Properties predicted by machine learning for possibly hypothetical materials.

ML-DFT (r2SCAN) gives the (001) face of GaPPd5 (#123) a r²SCAN ΔE_ads(S) of -1.6 eV.

an ML model of the study of adsorption in HSE06 (starting from r2SCAN's structures) predicts that the (001) face of Ge11HfN16 (#6) has an E_ad of H using HSE06 of -1.0 eV.

ML-RPBE gives the (001) face of Ir2NpSi2 (#129) a RPBE-calculated oxygen adsorption energy ΔE_O* of -1.7 eV.

ML-BEEF-vdW, on RPBE's structures predicts that the (011) surface of Zr7ZnCrW7 (P2/m) has an energy of adsorption E_ad of hydrogen at the BEEF-vdW level of -0.9 eV.

ML-RPBE gives the (101) face of Al12Eu2Fe4Mn6Ti3 (#123) an adsorption energy of CO calculated with the RPBE functional of -1.8 eV.

an ML model of the study of adsorption in HSE06 (starting from r2SCAN's structures) predicts that the (012) surface of Cr3MnB4 (Pm) has a HSE06 adsorption energy of OH of -0.8 eV.

ML-DFT (r2SCAN) predicts that the (001) face of Ga4Mn5Rh4Sn (#129) has a r²SCAN ΔE_ads(H) of 0.1 eV.

ML-RPBE gives the (101) face of AlPd3Pt4 (#139) a RPBE-calculated hydrogen adsorption energy ΔE_H* of -0.4 eV.

an ML model of the study of adsorption in HSE06+D4 (starting from r2SCAN+rVV10's structures) predicts that the (11-2) face of CoPTi2 (#11) has an E_ads(S) from HSE06+D4 of -3.2 eV.

ML-RPBE gives the (211) face of AsV2 (#139) an adsorption energy of CO calculated with the RPBE functional of -1.8 eV.

an ML model of the study of adsorption in HSE06+D4 (starting from r2SCAN+U's structures) predicts that the (100) face of GaO6P3 (#36) has an energy of adsorption of CO from the D4-corrected HSE06 hybrid functional of -0.2 eV.

ML-RPBE predicts that the (10-10) face of DyFe2Ga (#164) has a RPBE-calculated nitrogen adsorption energy ΔE_N* of -1.6 eV.

ML-RPBE predicts that the (101) face of PtSi2 (#58) has an adsorption energy of OH calculated with the RPBE functional of -0.4 eV.

an ML model of the study of adsorption in HSE06 (starting from r2SCAN's structures) predicts that the (01-15) surface of Ti8C4O3N (R-3m) has a HSE06 adsorption energy of CO of -1.1 eV.

ML-DFT (r2SCAN) gives the (01-1) surface of Ir3Rh2 (P-1) a r²SCAN ΔE_ads(O) of 0.3 eV.

an ML model of the study of adsorption in HSE06 (starting from r2SCAN's structures) predicts that the (001) face of stannite copper magnesium tin sulfide has an E_ad of S using HSE06 of 1.4 eV.

ML-RPBE predicts that the (001) face of Co6Ge3Os (#11) has a RPBE-calculated nitrogen adsorption energy ΔE_N* of 0.0 eV.

an ML model of the study of adsorption in HSE06+D4 (starting from r2SCAN's structures) predicts that the (001) face of AgGa7Se15Zn4 (#59) has an E_ads(O) from HSE06+D4 of 2.2 eV.

ML-DFT (r2SCAN) gives the (0001) surface of Sm5YN4 (R-3m) a r²SCAN ΔE_ads(H) of -1.4 eV.

ML-DFT (r2SCAN) gives the (100) face of PtZn3 (#139) an OH adsorption energy (r2SCAN) of -0.5 eV.

an ML model of the study of adsorption in HSE06 (starting from r2SCAN's structures) predicts that the (100) face of GeLa6Mg2 (#5) has an E_ad of H using HSE06 of -1.0 eV.

an ML model of the study of adsorption in HSE06+D4 (starting from r2SCAN+rVV10's structures) gives the (100) face of Al4LuSb5 (#44) an E_ads(S) from HSE06+D4 of -1.1 eV.

an ML model of the study of adsorption in HSE06 (starting from r2SCAN's structures) gives the (111) face of Fe2O4Y (#15) a HSE06 adsorption energy of H2O of -0.9 eV.

an ML model of the study of adsorption in HSE06 (starting from r2SCAN's structures) gives the (0001) face of B2K2O6Pb (#148) an E_ad of N using HSE06 of 3.5 eV.